Output of a DFT surrogate for materials that may not exist.

When KSr2AgO4 [P4/mmm] is calculated with ML-r²SCAN, the average electron effective mass is 0.79 m_e.
When C2H8ClSc [C2/c] is calculated with ML-r²SCAN+rVV10, the average electron effective mass is 5.0 m_e.
When Be8VCu2O9F3 [P2/m] is calculated with ML-r²SCAN+U, the average electron effective mass is 2.11 m_e.
When Cs3InI4 [Cmmm] is calculated with ML-r²SCAN+rVV10, the average electron effective mass is 0.65 m_e.
When KPuSe2 [R-3m] is calculated with ML-r²SCAN+rVV10, the average electron effective mass is 10.1 m_e.
We ran ML-r²SCAN+rVV10 on C12H15FAs2O4 [C2] and found that its average electron effective mass is 4.7 m_e.
We ran ML-HSE06 + spin-orbit coupling on Al2In6CuSi2As11 [P-42m] and found that its average electron effective mass is 0.084 m_e.
When K2LiTiSb2 [P21/c] is calculated with ML-r²SCAN+rVV10, the average electron effective mass is 2.54 m_e.
When Ba6Ca6Si7As4Se [P43212] is calculated with ML-r²SCAN+rVV10, the average electron effective mass is 1.03 m_e.
When C8H6N6O5 [P-1] is calculated with ML-r²SCAN+rVV10, the average electron effective mass is 6.9 m_e.
We ran ML-r²SCAN on Ba3Mo6O6N8 [P-3] and found that its average electron effective mass is 2.16 m_e.
We ran ML-r²SCAN on KNaBe2Br3Cl3 [C2/c] and found that its average electron effective mass is 0.41 m_e.
We ran ML-r²SCAN+rVV10 on Ba4Ga2Te2S5 [P4/mbm] and found that its average electron effective mass is 1.06 m_e.
We ran ML-r²SCAN+rVV10 on Cr3HgSeO6 [Cmc21] and found that its average electron effective mass is 2.53 m_e.
When La2GdHfO5N [Cmc21] is calculated with ML-r²SCAN, the average electron effective mass is 1.32 m_e.
We ran ML-r²SCAN+U on Na3Co2PaO6 [C2/m] and found that its average electron effective mass is 16.1 m_e.
We ran ML-r²SCAN+rVV10 on UH2Br [R-3m] and found that its average electron effective mass is 1.83 m_e.
When C8H7CuF3N4O4Se [Cc] is calculated with ML-r²SCAN+rVV10, the average electron effective mass is 22.8 m_e.
When RbBiO2 [Pbcn] is calculated with ML-r²SCAN+rVV10, the average electron effective mass is 0.84 m_e.
We ran ML-r²SCAN+rVV10 on NaTlSr2Br6 [R3] and found that its average electron effective mass is 1.04 m_e.
When VTiGeO6 [P312] is calculated with ML-r²SCAN, the average electron effective mass is 3.3 m_e.
We ran ML-r²SCAN on Mg2Cd3TeS4 [P1] and found that its average electron effective mass is 0.216 m_e.
When BaHfH6 [P2/c] is calculated with ML-r²SCAN, the average electron effective mass is 0.92 m_e.
When Nd3Au3As4 [I-43d] is calculated with ML-r²SCAN, the average electron effective mass is 0.258 m_e.